Rough figures, taken from calculations and perturbed at random

## BN, interstitial Ta [+2], zinc-blende, unpaired electrons: 1
approximate r2SCAN results
activation energy for migration (in all three dimensions): 2.89 eV

## YF3 (Pnma), interstitial W in the +2 charge state, orthorhombic, unpaired electrons: 2
approximate r2SCAN results
activation energy for migration (along [0 1 0]): 1.67 eV

## zinc-blende InP, C(i), q = 0, unpaired electrons: 2
approximate r2SCAN results
remark: If the spin changes on the way, to 0 unpaired electrons, the barrier in r2SCAN could be as low as 1.05 eV; If the spin changes on the way, to 0 unpaired electrons, the barrier in HSE06 could be as low as 1.12 eV
diffusion barrier (in all three dimensions): 1.5 eV

## bulk 2H-MoS2, C in interstitial configuration carrying total charge 0
approximate r2SCAN results
long-range migration barrier (within the (0 0 1) plane): 2.03 eV

## GeO2, diffusing Pd interstitials carrying total charge 0, rutile
approximate HSE06 results
migration enthalpy (along [0 0 1]): 0.18 eV

## TiO2, H on interstitial sites, q = +1, rutile
approximate HSE06 results
remark: The test that the top is a first-order saddle didn't settle
energy barrier for diffusion (excluding formation) (along [0 0 1]): 0.91 eV

## 3C-SiC, +1 state of Si-site Sb with an adjacent Si vacancy, unpaired electrons: 2
approximate HSE06 results
migration barrier (in all three dimensions): 6.53 eV

## CaF2 (Fm-3m), Pt migration by the interstitial mechanism, fluorite-type, charge +2
approximate r2SCAN results
migration barrier (in all three dimensions): 2.47 eV